* Al1 C2 Nb3 (No. 194): ML-r²SCAN unscreened Drude plasma energy 2.2 eV
* Ni1 Pd1 Y2 (No. 123): ML-r²SCAN unscreened Drude plasma energy 6.0 eV
* Ca1 Ga1 In1 Pd2 (No. 129): ML-r²SCAN unscreened Drude plasma energy 5.3 eV
* B12 In5 Nb1 Sc3 Si3 (No. 12): ML-r²SCAN unscreened Drude plasma energy 3.7 eV